Rough figures, taken from calculations and perturbed at random

approximate HSE06 run on polar orthorhombic HfO2, C_O-Mg_Hf pair (remark: C_O–Mg_Hf(-2) has rearranged away from the named sites; the host may rearrange around C_O–Mg_Hf(-2)) finished: -1/-2 level relative to the VBM = 3.91 eV
approximate HSE06 run on beta-Si3N4, nearest-neighbour pair of the Si_N substitutional defect and substitutional Ge on the Si site (remark: some electrons of Ge_Si–Si_N(-3) may be the host's own; Ge_Si–Si_N can rearrange into a lower defect) finished: transition level above valence band (-1/-3) = 5.17 eV